These calculated values have been blurred a little, so none is exact

| Compound | Space group | System | Functional | Binding energy (attraction positive) for Nb_Hf(-1) + v_O(0) → Nb_Hf–v_O(-1) [eV] |
|---|---|---|---|---|
| monoclinic HfO2 | P21/c | first-neighbour pair formed by one Nb atom in place of a host Hf atom and the O monovacancy | approximate HSE06 | 0.72 |